Estimates, from a fitted model

For each compound: ML-estimated thermal conductivity [W/mK]; ML-estimated bulk modulus [GPa]; ML-estimated average volume per atom [Å³]; ML-estimated Debye temperature [kelvins]; ML-estimated enthalpy of formation [eV/atom]
Cu3VO3.69Se0.31: 1.44 93 12.41 320 -1.29
Fd-3m NiV3Zr2: 9.5 142 16.26 305 -0.21
Ag3P (silver phosphide): 26.3 81 17.45 203 0.03
SiNi0.8Pb1.2O4 (C2, no. 5): 1.87 81 13.36 340 -2.04
CrSiS3: 2.78 40.4 19.18 337 -0.86
ordered Rb1.5Na0.5Te: 0.96 14.5 42.8 134 -1.17
CoBr3: 1.28 14.9 26.4 147 -0.59
K4Se3MoO14: 1.22 23.4 16.46 252 -1.52